Surrogate-model predictions

crystal & theory & remark & work of separation W$_{sep}$ [J m⁻²] \\
\hline
P63/mmc Zr(0001) on I4/mcm Nb5Ge3(101) & ML-estimated r2SCAN+rVV10 & - & 3.81 \\
platinum diphosphide (110) (Pa$\bar{3}$) with a praseodymium dihydride (110) (Fm$\bar{3}$m) overlayer & ML-estimated r2SCAN+rVV10 & this method failed a lab check: work of separation & 2.45 \\